Estimates, from a fitted model

Each compound, then its ML-estimated band gap [electron volts]
Sr<sub>0.3</sub>Ba<sub>0.7</sub>Zn<sub>2</sub>As<sub>2</sub> (space group P-3m1, #164) 0.52
OPTa 1.00
Mg<sub>0.6</sub>Zn<sub>0.4</sub>Cl<sub>2</sub>O<sub>8</sub> (space group P2<sub>1</sub>/c, #14) 7.69
In<sub>2</sub>CuS<sub>3.43</sub>Te<sub>0.07</sub> 1.47
K<sub>2</sub>InCuS<sub>4</sub> 1.99
TmH<sub>3</sub>CSO<sub>7</sub> 6.57
Ba<sub>3.68</sub>Sr<sub>0.32</sub>Ga<sub>2</sub>O<sub>7</sub> 4.39
Ge0.75Ti2.25Bi3O10.5 (space group C2/m) 3.40
In0.6965Al0.2985Se0.995B0.01 1.53
Ga2HgTe4 1.30
Sb0.7As0.3P 0.56
Tm<sub>0.8</sub>Cr<sub>0.2</sub>N 1.19
Zr<sub>0.99</sub>Hf<sub>0.01</sub>O<sub>2</sub> 5.35
Cs2AgBiBr3.15I2.85 2.07
Al<sub>2</sub>SnS 1.52
Sm<sub>2</sub>Al<sub>4</sub>Ge<sub>2</sub>O<sub>13</sub> 5.88
Lu2TiS5 0.98
SiPb<sub>1.92</sub>Rh<sub>0.08</sub>Se<sub>4</sub> 1.44
Ba<sub>2</sub>MoS<sub>5</sub> (space group Pnma, #62) 2.04
In<sub>2</sub>Bi<sub>3</sub>O<sub>7</sub>I 2.55
HoAg₂O₃ 1.74
V<sub>0.08</sub>Mo<sub>0.92</sub>WSe<sub>4</sub> 1.53
FeGa<sub>2.8</sub>Al<sub>0.2</sub> 0.40
La<sub>2</sub>B<sub>5</sub>F<sub>21</sub> 10.29